SrLiAu2Ga [I-4m2, tetragonal] / ML-r2SCAN meta-GGA / resistivity times mean free path 14.3 ×10⁻¹⁶ Ω m²
TiZr2Pd2Cu2As4 [Pm, monoclinic] / ML-r2SCAN meta-GGA / resistivity times mean free path 34.2 ×10⁻¹⁶ Ω m²
SrHg2Cd9 [I41/amd] / ML-r2SCAN meta-GGA / resistivity times mean free path 25.8 ×10⁻¹⁶ Ω m²
La3BiSe2 [P-3m1] / ML-r2SCAN+rVV10 / resistivity times mean free path 26.6 ×10⁻¹⁶ Ω m²